# Values estimated by a neural network (not calculations)

Q: What does an ML model of a learned potential give for amorphous Sr–Si–Al–O (18.7 at.% Sr, 15.4 at.% Si, 6.5 at.% Al and 59.3 at.% O)?
A: The mass density ρm is 3.52 g/cc.

Task: estimate the ML model of a learned potential result for amorphous AsSb (atomic ratio As:Sb = 51:49).
Answer: mass density ρm 5.46 g/cc

Task: estimate the ML-r²SCAN result for TmZnGa2 (space group Cmcm).
Answer: ΔEf -0.52 eV atom⁻¹

Q: What does ML-r²SCAN give for CoMn on top of a-ZrO2, interfacial oxygen 7 nm⁻² (remark: a learned potential made the glass; this method failed a lab check)?
A: The Φm,eff is 4.84 eV.

Q: What does ML-r²SCAN give for amorphous SiO2/HfO2 with a mixed-oxide dipole layer (75% Pa, 25% Ga) (remark: a learned potential made the glass; this method failed a lab check; the HfO2 is largely crystalline)?
A: The threshold voltage shift ΔVth is -0.133 V.

Task: estimate the ML-r2SCAN+rVV10 with HSE06 band edges result for the Sr3SiO (010)/magnesium oxide (100) heterojunction.
Answer: VBO (Sr3SiO − MgO) 4.29 eV

Q: What does ML-r²SCAN give for La3Y2Zn2Pt2Rh3 (space group P2_1/m)?
A: The ΔEf is -0.88 eV atom⁻¹.

Task: estimate the ML-r²SCAN result for Na3Y3(BO3)4 (space group P6_3mc).
Answer: static εr 8.4